Task: estimate the ML-DFT-r2SCAN result for triclinic AgF16Ga2Na5Pb (P-1).
Answer: hole mass 13.0 m_e

Task: estimate the ML-DFT-r2SCAN result for the trigonal Cu2NiPd3(20-21) surface (P-3m1).
Answer: work function 4.78 eV